Sr2RhCu2BiO8 (P4/mbm) was studied in ML-r2SCAN+U, where its rms Fermi velocity equals 2.1 ×10⁵ m/s.

AuBiTe2 (C2/m) was studied in ML-r²SCAN, where its rms Fermi velocity equals 9 ×10⁵ m/s.

Within ML-r²SCAN, Y3InSnPt (Immm) is found to have a rms Fermi velocity of 4.1 ×10⁵ m/s.

RhBi2 (Fm-3m) was studied in ML-r²SCAN, where its rms Fermi velocity equals 7.5 ×10⁵ m/s.